Values estimated by a neural network (not simulated directly).

Within ML-r2SCAN meta-GGA, a neutral N vacancy in ThGe5N8 (I-4) (N-rich) is found to have a defect formation energy of 1.89 eV. glassy 29.9Al2O3-42.9SiO2-27.3MgO (mol%) was studied in ML-r2SCAN meta-GGA (remark: a learned potential made the glass), where its estimated gap with tail states equals 4.22 eV. Sr15Cu8TmO24 (No. 1) was studied in ML-r2SCAN+U, where its bulk modulus equals 107 GPa. Within ML-r2SCAN meta-GGA, the (010) surface of ZrPdAu (Cmcm) is found to have a work function of 4.51 eV. glassy 83.7HfO2·8.7La2O3·7.6BaO was studied in ML-r2SCAN with HSE06's shift (remark: a learned potential made the glass; this method failed a lab check), where its estimated Tauc gap equals 5.51 eV. Within ML-r2SCAN+rVV10 with HSE06 band edges, the Li3TaO4(001) [C2/c]/WSe2(0001) [P63/mmc] interface, lattice match 2 is found to have a valence offset (film less substrate) of -2.48 eV. Within ML-r2SCAN meta-GGA, a LaY4Se5(0001) slab (No. 166) is found to have a surface energy of 1.04 J/m². The (01-1) surface of C28H28Cu2Cl2N6S2 (P-1) (from the bulk band edges) was studied in ML-r2SCAN+rVV10, where its ionization potential equals 4.79 eV. Within ML-HSE06 hybrid DFT, a Sr-for-Ba substitution in Ba2Sn (No. 62) (remark: further charges may be stable) is found to have a transition level above valence band (+1/0) of 0.01 eV. Within ML-r2SCAN meta-GGA, a stack with a mixed oxide of barium (75%) and gallium (25%) between amorphous SiO2 and amorphous HfO2 (remark: a learned potential made the glass; this method failed a lab check; the HfO2 is largely crystalline) is found to have a threshold shift of -1.064 V. Within ML-HSE06 hybrid DFT, a cesium cyanate(010) slab (No. 62) (from the bulk band edges) is found to have an ionization potential of 6.23 eV. a Sr2GeO3(0001) slab (No. 147) was studied in ML-r2SCAN meta-GGA, where its ionization potential equals 4.21 eV. Within ML-r2SCAN+rVV10, the Y(0001)/ML BiOCl contact is found to have a unrelaxed work of separation of 4.95 J/m². Within ML-HSEsol, barium aluminate (No. 122) is found to have an estimated band gap of 5.72 eV. amorphous Si0.8Al0.2O1.9 on monolayer MoS2 was studied in ML-r2SCAN with hybrid band edges (remark: a learned potential made the glass; this method failed a lab check), where its electron barrier equals 2.96 eV. ZnB2S4O16 (No. 14) was studied in ML-r2SCAN meta-GGA, where its shear modulus equals 27.8 GPa.